Estimates for ideal, clean interfaces

Calculations on the Ce (001)/C49-type TiSi₂ (010) interface with ML-predicted r2SCAN+rVV10 (remark: this method has passed no lab check, and failed one on pairs that react) yield an interface separation energy of 2.7 J m⁻².

Calculations on a tetragonal HfH₂ (112)/tetragonal TaMoN (001) junction with ML-predicted r2SCAN+rVV10 yield a work of separation per unit area of 2.1 J m⁻².